Estimates, from a fitted model

ML-estimated thermal conductivity [W/(cm K)]:
Na₀.₇K₀.₃Cl 0.0367
Ge₄InYYbLuO₁₄ 0.0331
KCdBi 0.0134
Ca₇Sb₆S₁₆ 0.0145
Al₀.₅₃In₀.₄₇As 0.078
Cd₃In₆Mn₂Te₁₄ 0.0097
Sc₀.₀₇Al₀.₉₃N [P6₃mc, No. 186] 0.166
Ba₂SnAs₄S₁₀ 0.0073
HoLi₃O₆Sm₂ 0.0217
CrAs2 [Pnnm] 0.066
KNdTi2O6 0.0239
B₀.₅Al₀.₅N 0.467
Pb₀.₈₂Sn₀.₁₈S 0.0071
SrLa₂TeO₇ [P2₁/c, No. 14] 0.0149
ErZrAs 0.109
NbCu₃Se₀.₁₉S₃.₈₁ 0.0351